Estimated by a model fitted to DFT

{"formula": "alpha-Al2O3", "sg": "R-3c", "case": "Cl on O's site next to Se on O's site", "xc": "surrogate HSE06", "complex binding energy (Fermi level in the middle of the gap, energy released on pairing) [eV]": 0.37}
{"formula": "monoclinic zirconia", "sg": "P21/c", "case": "complex of a fluorine interstitial defect and an indium atom occupying a zirconium lattice site (F_i–In_Zr)", "xc": "ML-HSE06", "complex binding energy ((In_Zr-F_i)^× formed from In_Zr^× + F_i^×, energy released on pairing) [eV]": 1.46}
{"formula": "orthorhombic HfO2 (hafnium oxide)", "sg": "Pca21", "case": "complex of a vacancy on the hafnium sublattice and a nitrogen atom occupying an oxygen lattice site (V_Hf–N_O)", "xc": "surrogate HSE06", "complex binding energy (Fermi level in the middle of the gap, energy released on pairing) [eV]": -0.66}
{"formula": "wurtzite GaN", "sg": "P63mc", "case": "Be on Ga's site next to La on Ga's site", "xc": "estimated HSE06", "complex binding energy (neutral pair from neutral constituents, energy released on pairing) [eV]": 0.86}
{"formula": "CdTe (cadmium telluride)", "case": "complex of a nickel interstitial defect and a sodium interstitial defect (Ni_i–Na_i)", "xc": "surrogate HSE06", "complex binding energy ((Na_i-Ni_i)^•• formed from Na_i^• + Ni_i^•, energy released on pairing) [eV]": -0.27}
{"formula": "Si (silicon)", "case": "complex of a single vacancy and a substitutional vanadium dopant", "xc": "ML-estimated HSE06", "complex binding energy (neutral pair from neutral constituents, energy released on pairing) [eV]": 1.9}
{"formula": "cubic scandium oxide", "sg": "Ia-3", "case": "complex of a chromium interstitial defect and a molybdenum atom occupying a scandium lattice site (Cr_i–Mo_Sc)", "xc": "ML-HSE06", "complex binding energy ((Mo_Sc-Cr_i)^••• formed from Mo_Sc^• + Cr_i^••, energy released on pairing) [eV]": 0}
{"formula": "wurtzite AlN", "sg": "P63mc", "case": "Ca on Al's site next to interstitial C", "xc": "ML-predicted HSE06", "complex binding energy ((Ca_Al-C_i)′ formed from Ca_Al′ + C_i^×, energy released on pairing) [eV]": 0.63}
{"formula": "α-tin monoxide", "case": "complex of a nitrogen interstitial defect and a copper interstitial defect (N_i–Cu_i)", "xc": "surrogate HSE06", "complex binding energy ((Cu_i-N_i)^× formed from Cu_i^• + N_i′, energy released on pairing) [eV]": 0.8}
{"formula": "quartz (silica)", "sg": "P3221", "case": "complex of a gallium atom occupying an oxygen lattice site and a copper atom occupying a silicon lattice site (Ga_O–Cu_Si)", "xc": "ML-estimated HSE06", "complex binding energy ((Cu_Si-Ga_O)′′ formed from Cu_Si′′ + Ga_O^×, energy released on pairing) [eV]": 3.67}
{"formula": "monoclinic InGaZnO4 (IGZO)", "sg": "P2/m", "case": "complex of a zinc antisite on the gallium site and a calcium atom occupying a zinc lattice site (Zn_Ga–Ca_Zn), ordered alloy structure", "xc": "estimated HSE06", "complex binding energy (Fermi level in the middle of the gap, energy released on pairing) [eV]": 0.01}
{"formula": "tetragonal rutile tin dioxide", "case": "complex of a lithium interstitial defect and a vacancy on the oxygen sublattice (Li_i–V_O)", "xc": "surrogate HSE06", "complex binding energy ((V_O-Li_i)^••• formed from V_O^•• + Li_i^•, energy released on pairing) [eV]": -0.67}